ML estimates for possibly hypothetical materials

an ML model of a dielectric-dependent hybrid with spin–orbit coupling predicts that the interface of β-Al1.25In0.25Ga0.5O3 with β-AlxIn1−xGaO3 (x = 0.75), strained to β-Al0.75Ga1.25O3 (010) (remark: this method failed a lab check) has a hole barrier from the first layer into the second of -0.17 eV.

ML-r2SCAN meta-GGA predicts that amorphous Al59Y36Ti5 oxynitride with 28% N (remark: a learned potential made the glass) has a predicted gap with tail states of 2.84 eV.